# Values estimated by a neural network (not simulated directly)

Compound	Symmetry	Case	Functional	Remark	Result
a-SiO2–MgO (93 mol% SiO2, 7 mol% MgO)	-	-	ML-DFT-r2SCAN	a learned potential made the glass	energy of formation -2.91 eV per atom
CsRbPbSnBi2	P212121	Bi vacancy	ML-r2SCAN with HSE06 band edges	further charges may be stable	ε(0/-) − Ev 0.79 eV